{"compound": "Y₅Pd₂Te₂", "space_group": "Cmcm", "method": "ML-DFT-r2SCAN", "magnetic moment [μB per atom]": 0.010}
{"compound": "Mn₆PbSn", "space_group": "P-6m2", "method": "ML-DFT-r2SCAN", "phonon contribution to the Helmholtz free energy (T = 100 K) [meV atom⁻¹]": 20.6}
{"compound": "LiCrMo₄As₂P₆O₃₃", "space_group": "Fdd2", "method": "ML-r2SCAN+U shifted to the HSE06 gap", "index of refraction at 589 nm": 1.92}
{"compound": "TlLiTe", "space_group": "I4/m", "system": "neutral V_Li", "method": "ML-r2SCAN+rVV10", "change in net magnetic moment per vacancy [Bohr magnetons]": 0.030}
{"compound": "CsAgThCl6", "space_group": "P-31c", "method": "ML-r2SCAN+U", "bandgap calculated with spin–orbit coupling (SOC) [eV]": 4.03}
{"compound": "LiTaSiO₅", "space_group": "Pnma", "system": "T/K = 300", "method": "ML-DFT-r2SCAN", "frequency at which the normalised accumulated lattice thermal conductivity reaches 90% [cm-1]": 199}
{"compound": "Cu₇Bi₂O₁₀", "space_group": "C2/m", "method": "ML-DFT-PBEsol", "energy by which FM order is favored over the best competing order [meV per magnetic atom]": -40}
{"compound": "Fr₄Pd(PO₄)₂", "space_group": "P-1", "method": "ML-DFT-r2SCAN", "magnetic moment [μB per atom]": 0.000}